Machine-learning estimates, not calculations

θ-Al2O3 (C2/m), substitutional P on the Al site paired with Ga substituting for O at nearest-neighbour distance / ML-predicted HSE06 (remark: shallow levels aren't counted) / thermodynamic +7/+5 level above the valence band: 0.54 eV
ferroelectric orthorhombic HfO2, Ta replacing a Hf atom paired with a K atom at an interstitial site / estimated HSE06 / fixed-charge binding energy for Ta_Hf(-4) + K_i(+1) → Ta_Hf–K_i(-3): 1.5 eV
monoclinic ZrO2, In at a site normally held by Zr with the Cl_O substitutional defect as its nearest neighbour / estimated HSE06 / binding energy, neutral complex from neutral partners: 5.14 eV
silicon, interstitial Cu atom, q = -1 / ML-predicted r2SCAN / migration energy: 0.49 eV
4H-SiC (P63mc), Pd on C's site next to interstitial Fe / ML-estimated HSE06 / binding energy (positive if they attract) (Pd_C(-2) + Fe_i(0) → Pd_C–Fe_i(-2)): 0.92 eV
α-quartz SiO2 (P3221), N_i interstitial beside selenium replacing an oxygen atom / estimated HSE06 (remark: shallow levels aren't counted) / 0/-1 thermodynamic level (from VBM): 4.25 eV
wurtzite GaN, Al substituting for Ga paired with substitutional La on the Ga sublattice / ML-estimated HSE06 / reaction energy gain for Al_Ga(0) + La_Ga(+1) → Al_Ga–La_Ga(+1): 0.1 eV
zinc-blende GaAs, 1NN complex of one Mo atom in place of a host Ga atom with the Cu_Ga substitutional defect / estimated HSE06 / charge-neutral pair binding energy: 1.39 eV
2H-AlN, nearest-neighbor pair of a Re_Al substitution and germanium replacing an aluminum atom / ML-estimated HSE06 / E_B (neutral): 1.33 eV
HfZrO4 (Pc), Fe on the Hf site paired with Ge replacing a Hf atom, an ordered alloy / ML-predicted HSE06 / binding energy, neutral complex from neutral partners: 0.21 eV
bixbyite Y2O3, substitutional Al on the Y site and Be on the Y sublattice on neighbouring sites / ML-HSE06 / binding energy of the complex formed via Al_Y(0) + Be_Y(+1) → Al_Y–Be_Y(+1): 1.02 eV
h-BN, C at a site normally held by B directly beside a single Cl atom replacing N / ML-estimated HSE06 / complex binding energy, C_B(+1) + Cl_N(+1) → C_B–Cl_N(+2): 0.35 eV